ML-r²SCAN gives the (12-1) face of MoCu2O3 in Pm a surface energy of 0.9 J m⁻².
ML-r²SCAN gives the (01-15) face of Sn2RbCsO3 in R-3m a surface energy of 0.4 J m⁻².
ML-r²SCAN predicts that the (120) surface of Nb2O5 in Pbam has a surface energy of 0.7 J m⁻².
ML-r²SCAN gives the (10-1) surface of Ba4Ca2Tm3Ta3O18 in C2/c a surface energy of 1.2 J m⁻².
ML-r²SCAN predicts that the (11-20) face of Hf3NaTe6 in P-3m1 has a surface energy of 0.4 J m⁻².
ML-r2SCAN+rVV10 predicts that the (110) face of SnIn2Y in Cmcm has a surface energy of 0.9 J m⁻².
ML-r²SCAN gives the (100) face of NbTi3C in C2/m a surface energy of 2.0 J m⁻².
ML-r²SCAN gives the (10-10) surface of LaNiAs in P63/mmc a surface energy of 1.3 J m⁻².
ML-r2SCAN+rVV10 predicts that the (0001) face of Bi3Ba4Ra2Sb3 in P-3m1 has a surface energy of 0.5 J m⁻².
ML-r²SCAN gives the (111) face of holmium aluminate perovskite a surface energy of 1.9 J m⁻².
ML-r²SCAN gives the (0001) face of PdNiLa in P-62m a surface energy of 1.1 J m⁻².
ML-r²SCAN gives the (100) face of Ti3La2BaSr2O12 in P1 a surface energy of 1.2 J m⁻².